Estimates, from a fitted model

Panel (b): Ti₂SnO₆, room-temperature ML-estimated static dielectric constant 57.
Panel (b): Hf₅FeGe₃, room-temperature ML-estimated Knoop hardness 7.9 GPa.
Panel (b): Ca2Si0.7Ge0.3, room-temperature ML-estimated melting point 1583 K.
Panel (b): TiCoBi, room-temperature ML-estimated lattice thermal conductivity 10.4 W/(m K).
Panel (b): ScAgS₂, room-temperature ML-estimated band gap 1.89 electron volts.
Panel (b): Sm(CoSi)₂, room-temperature ML-estimated Knoop hardness 4.74 GPa.
Panel (b): Ga0.24C5.76H4Te4 (P21/c), room-temperature ML-estimated band gap 0.80 electron volts.
Panel (b): Co₃As₂H₁₆O₁₆, room-temperature ML-estimated band gap 3.54 electron volts.
Panel (b): Cd₁.₂₅Ba₀.₂Ga₁.₁Si₀.₄₅S₄, room-temperature ML-estimated conduction-band effective mass 0.226 m₀.
Panel (b): Sc1.7Fe0.3O3 (Ia-3), room-temperature ML-estimated highest phonon frequency 710 cm-1.
Panel (b): RbNiH3, room-temperature ML-estimated bulk modulus 29 gigapascals.
Panel (b): Lu3Ga5O12, room-temperature ML-estimated total thermal conductivity 9.0 W m⁻¹ K⁻¹.